Values estimated by a neural network for real and hypothetical materials (not calculations).

Calculations on Bi2La2O7 (P21) with ML-r²SCAN+rVV10 shifted to the HSE06 gap yield a n (E ∥ c, λ = 589 nm) of 2.4.